Approximate values from a learned model for real and hypothetical materials.

Sr2Ru3S8 (P-42_1m) by ML-r2SCAN => predicted least direct gap 0.6 eV
Y3PdSn3 (C2/m) by ML-r2SCAN => rms Fermi velocity 3.4 ×10⁵ m/s
K3N2F9 (P321) by ML-r²SCAN+rVV10 => electron mass (in the ab plane) 3 m_e
Sr3In2Sn2 (C2/m) by ML-r2SCAN => formation energy with spin-orbit coupling -0.7 eV/atom
Ca(111) in contact with SrO(001) by ML-r²SCAN+rVV10 (remark: this method failed a lab check) => contact angle 87 degrees
Li2WS4 (I-42m) by ML-r²SCAN+rVV10 shifted to the HSE06 gap => refractive index at long wavelengths 2.3
MgGeP2(100) deposited on CuInTe2(110) by ML-r²SCAN+rVV10 => shortest distance across 2.3 Å
LaWGe4 (I4/mcm) by ML-r2SCAN => resistivity times mean free path along worst axis 32 ×10⁻¹⁶ Ω m²
BaGa2Cd4 (P42/mnm) by ML-r2SCAN => Young's modulus 54 GPa
Ga2Pt3AlSn3 (P3m1) by ML-r2SCAN => Young's modulus 98 GPa
AuAlTe2 (Pccm) by ML-r²SCAN+rVV10 => elastic constant (C44) 12 GPa
Ag3VSe4 (P-43m), bromine-for-selenium substitution, in the growth that favours it most by ML-r²SCAN with HSE06 band edges (remark: further charges may be stable) => formation energy with Fermi level at valence band top (charge -1) 2.3 eV